Surrogate-model predictions

When a nearest-neighbor pair of an extra, interstitial Na atom and K at a Hf site in Hf0.5Zr0.5O2 in hafnia's polar orthorhombic form, with Hf and Zr in alternate (001) planes is calculated with ML-predicted HSE06 (remark: shallow levels aren't counted), the transition level below conduction band (+1/0) is 4.66 eV. We ran ML-predicted HSE06 on a vacant O site as a nearest neighbour of one Ni atom in place of a host Hf atom in ferroelectric orthorhombic HfO2 (remark: shallow levels aren't counted) and found that its position of the -2/-3 level above the VBM is 5 eV. When Cl replacing an O atom paired with In in place of one Zr atom in monoclinic ZrO2 is calculated with ML-predicted HSE06 (remark: shallow levels aren't counted), the E_C − ε(0/-1) is 0.27 eV. We ran ML-predicted HSE06 on a Sc_Si substitution next to a missing oxygen atom in quartz (SiO2) in P3221 (remark: shallow levels aren't counted) and found that its +1/-1 thermodynamic level below the CBM is 3.58 eV. When a vacancy of Si next to interstitial N in silicon is calculated with ML-estimated HSE06, the binding energy (Fermi level at mid-gap) is 2.83 eV. When Mn on C's site next to Ti on C's site in 4H-SiC is calculated with ML-predicted HSE06, the binding energy of the complex formed via Mn_C(+1) + Ti_C(0) → Mn_C–Ti_C(+1) is 0.56 eV. When an interstitial F atom adjacent to As substituting for C in diamond is calculated with ML-predicted HSE06, the pair binding energy for a Fermi level at the valence band's top is 0.89 eV. We ran ML-predicted HSE06 on As on Ga's site next to Ti on Ga's site in wurtzite GaN (remark: shallow levels aren't counted) and found that its +1/0 charge-state transition energy above the VBM is 2.82 eV. When the As_In substitutional defect and Ca on the In sublattice on neighbouring sites in zinc-blende InP is calculated with ML-predicted HSE06, the binding energy for As_In(0) + Ca_In(-1) → As_In–Ca_In(-1) is 0.23 eV. When an interstitial H atom directly beside the Bi_Si substitutional defect in zinc-blende SiGe (an ordered alloy) is calculated with ML-predicted HSE06, the neutral complex dissociation energy is 1.62 eV. We ran ML-HSE06 on Pd(i)(0) in GaAs (zinc-blende) and found that its rate-limiting migration barrier is 0.28 eV. When the nearest-neighbour pair of the V_F defect and Mo substituting for Ca in fluorite CaF2 is calculated with surrogate HSE06 (remark: shallow levels aren't counted), the ε(+2/+1) − E_V is 5.48 eV. When the Sr_Mo-Ta_Mo complex in molybdenite (MoS2) in P63/mmc is calculated with surrogate HSE06 (remark: shallow levels aren't counted), the thermodynamic 0/-1 level above the valence band is 0.26 eV. We ran estimated HSE06 on a complex of B at a N site and Ge at a B site in h-BN in P63/mmc (remark: shallow levels aren't counted) and found that its 0/-1 thermodynamic level (from VBM) is 3.13 eV. We ran ML-estimated HSE06 on a complex of lithium on the indium site and titanium in place of one indium atom in bixbyite In2O3 (remark: shallow levels aren't counted) and found that its +1/0 level, VBM-referenced is 0.66 eV. When Sc_i [+3] in β-Ga2O3 is calculated with ML-predicted r2SCAN, the migration barrier is 0.89 eV. We ran surrogate HSE06 on the first-neighbour pair formed by a single C atom replacing O and the K interstitial in hexagonal La2O3 and found that its binding energy (attraction positive) for C_O(0) + K_i(+1) → C_O–K_i(+1) is 0.33 eV. We ran ML-HSE06 on Se at a site normally held by P as a nearest neighbour of a single Nb atom replacing Ga in zinc-blende GaP in F-43m and found that its binding energy (Fermi level at mid-gap) is 0.38 eV. We ran ML-HSE06 on a complex of I occupying one O site and an interstitial Ni atom at nearest-neighbour separation in α-Al2O3 in R-3c and found that its binding energy (positive if they attract) (I_O(-1) + Ni_i(0) → I_O–Ni_i(-1)) is 1.02 eV. We ran ML-HSE06 on the Ti_Sn-Li_i complex in rutile SnO2 in P42/mnm and found that its neutral binding energy is 0.2 eV. When N on O's site next to W on Zr's site in zircon, ZrSiO4 is calculated with ML-predicted HSE06, the charge-neutral pair binding energy is 2.67 eV. When migration of interstitial Lu in MgO in Fm-3m (rock-salt, charge +3) is calculated with ML-predicted HSE06, the migration barrier is 3.44 eV. We ran ML-predicted HSE06 on a complex of substitutional Sn on the B site and a single B interstitial at nearest-neighbour separation in zinc-blende BAs and found that its binding energy (positive if they attract) (between neutral defects) is 1.45 eV. When a Be vacancy next to interstitial Ni in wurtzite BeO is calculated with estimated HSE06, the complex binding energy for total charge -4 is -0.91 eV. We ran estimated r2SCAN on interstitial Zr atoms carrying total charge +4 in zinc-blende ZnS and found that its migration barrier is 1.77 eV.